Calculated results with some random noise added

cubic BN, +2 state of Be interstitial
functional: approximate HSE06
rate-limiting migration barrier (in all three dimensions): 2.13 eV

Y2O3 (Ia-3), interstitially diffusing Ge in the +4 charge state, bixbyite
functional: approximate r2SCAN
long-range migration barrier (in all three dimensions): 1.94 eV

θ-Al2O3 (#12), interstitial vanadium diffusion, charge state +3, unpaired electrons: 2
functional: approximate HSE
Em along [0 1 0]: 0.84 eV

4H-SiC, Cl_int^-1
functional: approximate r2SCAN
energy barrier for diffusion (excluding formation) (within the (0 0 1) plane): 1.01 eV